According to ML-r²SCAN+rVV10, C20H6F8N6O6 [P-1] has an electron effective mass m* of 7 m_0. According to ML-r2SCAN, LiSr4B3N6 [Im-3m] has an E_form of -1.3 eV/atom. According to ML-r2SCAN, the YTiSb4(110) surface [Cmmm] has a work function of 4.5 eV. According to ML-r²SCAN+rVV10 with HSE06 band edges, the Na3AgO2(112) (Ibam)/GaN(10-10) (P63mc) heterojunction has a valence-band offset (Na3AgO2 minus GaN) of 0.4 eV.